A fitted model's guesses:

Calculations on InAl3(BO3)4 (space group R32) with ML-DFT-r2SCAN yield an ω_max of 1448 cm^-1.
With ML-DFT-r2SCAN, we obtain for Ga2Si4Ir3 (space group Cmcm) a plasmonic quality factor −ε_1/ε_2 at 633 nm of 0.03.